Properties predicted by machine learning for materials that may not exist (not simulated directly):

Formula; Symmetry; Method; Mean electron mass [electron masses]
CdSiAsSb; I212121; ML-DFT (r2SCAN); 0.076
triclinic RaNi6P2O15; P-1; ML-r2SCAN+U; 6.8
monoclinic Bi4Ta2O11; P21/c; ML-HSE06 with spin-orbit coupling where it matters; 1.49
tetragonal Zn3Al2Cr12Se24; I-4m2; ML-DFT (r2SCAN); 0.45
orthorhombic Al2Zn2Cr4PO13; Imma; ML-r2SCAN+U; 3.4
hexagonal Cs12K3Ca2Cu6H31; P-6c2; ML-DFT (r2SCAN); 1.03
YVSBr5F; Fdd2; ML-r2SCAN+rVV10; 6.8
triclinic Rb3LiO3; P-1; ML-DFT (r2SCAN); 0.91
C6H9FO4; P212121; ML-r2SCAN+rVV10; 7.6
orthorhombic Na2TlCrF8; Cmmm; ML-r2SCAN+U; 1.01
tetragonal Cs2WI2Cl4; I4/mmm; ML-r2SCAN+U+rVV10; 4.8
orthorhombic C17H38F4O3; Ccc2; ML-r2SCAN+rVV10; 2.30